# Neural-network predictions for real and hypothetical materials (not first-principles results)

- MnPd2 in Pnma: ML-r2SCAN interconnect figure of merit ρλ 22.3 ×10⁻¹⁶ Ω m²